Surrogate-model predictions

[ML-r²SCAN+rVV10] Ir(110)/SrCuAs(0001) junction (remark: this method failed a lab check: work of separation): work of separation = 1.7 J/m²
[ML-r²SCAN+rVV10] Ag(100)/LaCuOSe(102) junction (remark: this method failed a lab check: work of separation): work of separation = 1 J/m²
[ML-r²SCAN+rVV10] CdZnTe₂(001) [zincblende (100)]/InGaSb₂(100) [zincblende (110)] junction: work of separation = 0.5 J/m²
[ML-r²SCAN+rVV10] Al₃Sc(111)–wurtzite-type AlN(112̄0) interface (remark: this method failed its lab check): work of separation = 2.1 J/m²
[ML-r²SCAN+rVV10] hexagonal C(0001)/Zn₂V₂O₇(021) junction (remark: this method failed a lab check: work of separation): work of separation = 0.2 J/m²
[ML-r²SCAN+rVV10] ZrTe(101̄0)/Ba₂CaWO₆(110) junction (remark: this method failed a lab check: work of separation): work of separation = 0.5 J/m²
[ML-r²SCAN+rVV10] P63mc MoN(10-10) on Pnnm CrB4(100): work of separation = 5.2 J/m²
[ML-r²SCAN+rVV10] Pm-3m SrTl(111) on Pnma SrZnO2(001) (remark: this method failed a lab check: work of separation): work of separation = 1.4 J/m²
[ML-r²SCAN+rVV10] Ti₅Si₃(0001)/cubic ZnS(111)A junction (remark: this method failed a lab check: work of separation): work of separation = 2.3 J/m²
[ML-r²SCAN+rVV10] Co(0001) on ZnGa2O4(001) (spinel structure) (remark: this method failed a lab check: a work of adhesion's change between two substrates): work of separation = 1.4 J/m²
[ML-r²SCAN+rVV10] Ag₂O(110)/CsCl(110) junction: work of separation = 0.7 J/m²
[ML-r²SCAN+rVV10] RuO₂(101)/AgGaSe₂(101) junction (remark: this method failed a lab check: work of separation): work of separation = 0.8 J/m²
[ML-r²SCAN+rVV10] HfMo₂(110)/SnSb₂Te₄(0001) junction (remark: this method failed a lab check: work of separation): work of separation = 2.7 J/m²
[ML-r²SCAN+rVV10] Tc(101̄0)/Ta₂N(101̄0) junction: work of separation = 4.5 J/m²
[ML-r²SCAN+rVV10] PtS₂(0001)/KTbS₂(101̄1) junction: work of separation = 0.2 J/m²
[ML-r²SCAN+rVV10] Sr₃Sn₂O₇(100)/CaNb₂O₄(100) junction: work of separation = 1 J/m²
[ML-r²SCAN+rVV10] ScPd₃(110)/MgAg(100) junction: work of separation = 3.1 J/m²
[ML-r²SCAN+rVV10] I4/mmm NbGa3(001) on P-3m1 CaI2(0001) (remark: this method failed a lab check: work of separation): work of separation = 0.2 J/m²
[ML-r²SCAN+rVV10] AuSn(0001)/SiO₂(100) [P4₃2₁2] junction (remark: this method failed a lab check: work of separation): work of separation = 1.9 J/m²
[ML-r²SCAN+rVV10] NiS(022̄1)/SiGe(110) junction (remark: this method failed a lab check: work of separation): work of separation = 1.9 J/m²
[ML-r²SCAN+rVV10] Fm-3m Ir2P(110) on Pm-3m PrCd(111): work of separation = 3.4 J/m²
[ML-r²SCAN+rVV10] W₅Si₃(101)/CdP₂(010) junction (remark: this method failed a lab check: work of separation): work of separation = 1.8 J/m²
[ML-r²SCAN+rVV10] ScGe₂(010)/TiC(100) junction: work of separation = 2.1 J/m²
[ML-r²SCAN+rVV10] ZrTe₅(010)/La₂GeI₂(0001) junction (remark: this method failed a lab check: work of separation): work of separation = 0.2 J/m²
[ML-r²SCAN+rVV10] MgCu₂(100)/Rb₂TeCl₆(100) junction (remark: this method failed a lab check: work of separation): work of separation = 0.4 J/m²
[ML-r²SCAN+rVV10] Nb₃Pt(110)/AlInAs₂(112) [zincblende (110)] junction (remark: this method failed a lab check: work of separation): work of separation = 2.8 J/m²
[ML-r²SCAN+rVV10] Nb₂AlC(0001)/TaN(112̄0) [P6̄2m] junction: work of separation = 4.6 J/m²
[ML-r²SCAN+rVV10] TiIr₃(110)/Cu₂SiSe₃(010) junction (remark: this method failed a lab check: work of separation): work of separation = 3.1 J/m²
[ML-r²SCAN+rVV10] Pnma BaBr2(001) on Fm-3m Mg2Sn(111): work of separation = 0.7 J/m²
[ML-r²SCAN+rVV10] Ge₂Sb₂Te₅(0001)/RbCaF₃(100) junction: work of separation = 0.2 J/m²
[ML-r²SCAN+rVV10] YbSi₂(112̄1)/Mo₃Al₂C(110) junction: work of separation = 3.1 J/m²
[ML-r²SCAN+rVV10] Pt₂B(0001)/InP(110) junction (remark: this method failed a lab check: work of separation): work of separation = 2.3 J/m²